| Formula | Symmetry | Case | Functional | Remark | Result |
|---|---|---|---|---|---|
| CrAl | P6$_3$/mmc | (20$\bar{2}$3) slab | ML-DFT (r2SCAN) | - | electron work function 4.3 eV |
| VAlGe | Cmcm | (010) surface | ML-DFT (r2SCAN) | - | surface energy 1.3 J m⁻² |
| monolayer WSe2 on CuZn(110) | - | - | ML-r²SCAN+rVV10 | - | unrelaxed work of adhesion 0.6 J m⁻² |
| LaIrZn | P-1 | - | ML-DFT (r2SCAN) | - | estimated energy gap 0.0 eV |
| amorphous Ge41Se59 | - | - | ML-r²SCAN+D3 | a learned potential made the glass | formation energy per atom (ΔE$_f$) -0.2 eV/atom |
| Li3SnGe2 | Cmcm | (131) surface | ML-DFT (r2SCAN) | - | oxygen adsorption energy calculated with the r²SCAN functional -1.1 eV |
| NbGaSi | I4$_1$/amd | - | ML-DFT (r2SCAN) | - | compression modulus 158 GPa |
| CuPdRuF$_8$ | Amm2 | - | ML-DFT (r2SCAN) | without LO-TO splitting | highest optical phonon frequency at Γ 619 cm⁻¹ |